Estimates for ideal, clean interfaces

| Compound | Theory | Remark | Work of separation [J/m²] |
|---|---|---|---|
| P21/c NdSe2(100) on Fm-3m MgS(100) | surrogate r²SCAN+rVV10 | - | 0.37 |
| Fm-3m YSb(100)/P6₃/mmc Ti₂AlN(10-10) interface | surrogate r²SCAN+rVV10 | - | 1.15 |
| R-3c NdAlO3(10-14) on R-3 ZnTiO3(10-14) | surrogate r²SCAN+rVV10 | - | 2.11 |
| I41/amd Sn(101) on Pm-3m ScAl3(110) | surrogate r²SCAN+rVV10 | - | 1.93 |
| P4₂/mnm IrO₂(101)/R-3m SmSI(0001) interface | surrogate r²SCAN+rVV10 | this method failed a lab check: work of separation | 0.38 |
| P6/mmm NbAu₂(10-10)/Fm-3m PbS(110) interface | surrogate r²SCAN+rVV10 | this method failed a lab check: work of separation | 2.12 |
| Im-3m V(100)/R-3 CrCl₃(0001) interface | surrogate r²SCAN+rVV10 | this method failed a lab check: work of separation | 0.73 |
| P6₃/mmc Nb₄AlC₃(0001)/Fm-3m LaMg₃(100) interface | surrogate r²SCAN+rVV10 | - | 2.41 |
| I41md NbP(101) on P42/mnm MgF2(110) | surrogate r²SCAN+rVV10 | this method failed a lab check: work of separation | 0.45 |
| Im-3m Na(100)/Cmcm NbB(001) interface | surrogate r²SCAN+rVV10 | - | 1.26 |
| Tl(0001)/KTaO₃(110) | surrogate r²SCAN+rVV10 | this method failed a lab check: a work of adhesion's change between two substrates | 0.56 |
| P4₁32 Mo₃Al₂C(110)/Im-3m Na(110) interface | surrogate r²SCAN+rVV10 | - | 1.35 |